README: all listed values are machine-learned estimates of what the stated method would give and should not be cited as calculations or measurements. Some random noise has been added.

For the interface segregation energy (referenced to the dopant inside the semiconductor, negative if the best interface site attracts it) for the VSi₂ (CrSi2 type)/Si(110) interface with interstitial Ru (remark: an idealized interface), the ML-DFT (r2SCAN) value is -3.3 eV.
Checked the ML-hybrid DFT (HSE06) binding energy (positive if they attract) (between neutral defects) for Na_i–Pd_Si in beta-Si3N4 and got about 5.4 eV.
For an interface between Hf₂Si and Ge(001) containing one Li atom in an interstitial position (remark: an idealized interface), the ML-DFT (r2SCAN) interfacial segregation energy is -0.59 eV.
ML-DFT (r2SCAN) | Sb on the Si sublattice at the Si(110) face beneath a layer of ZrW₂ (relaxed from COD 1540828) (remark: an idealized interface) | interfacial dopant segregation energy | -1.18 eV
Evaluating the impurity-modified work of separation for the interface between Ir(111) and SrO(110) containing a sheet density of 7.1e14 B atoms per cm² (remark: not checked against measurements) with ML-DFT (r2SCAN) gives 3.2 J m⁻².
For the Na interstitial at the interface that Si(110) forms with PdSn₃ (remark: an idealized interface), we find the ML-DFT (r2SCAN) segregation energy (energy change on moving the dopant from inside the semiconductor to its most stable interface site) to be -1.9 eV.
For the Zr-Cr pair (Zrᵢ–Crᵢ) in ZnGaInO₄ (P2/m, monoclinic, ordered alloy structure), we find the ML-hybrid DFT (HSE06) E_bind for neutral defects (isolated defects minus complex) to be 0.28 eV.
With the ML-DFT (r2SCAN) functional, the solute segregation energy (energy with the dopant at its preferred interface site less that with it in the semiconductor) for interstitial Mo located at the Si(001)/amorphous B₀.₉Hf₀.₁O₁.₅₅ boundary (remark: an idealized interface; a learned potential made the glass) works out to -0.13 eV.
